# Predictions of a model fitted to DFT for real and hypothetical materials

BaSb/amorphous HfO2 interface, interfacial oxygen 2 nm⁻² | ML-r2SCAN (remark: a learned potential made the glass; this method failed a lab check) | EWF 3.80 eV